Zn10InCu2Pd15 [Immm] was studied in ML-r²SCAN, where its unscreened plasma energy of free electrons equals 5.7 eV. rhombohedral Al$_2$O$_3$(0001) grown on hexagonal CaP(10-10) was studied in ML-r²SCAN+rVV10, where its interface dipole equals -0.4 eV. Within ML-r²SCAN, HfSb$_2$Ir$_2$Pd$_{13}$ [#8] is found to have a states at the Fermi level of 0.63 per eV per atom. Within ML-r²SCAN, Co$_3$Pd$_{12}$Al [#123] is found to have a formation energy with spin-orbit coupling of -0.2 eV/atom.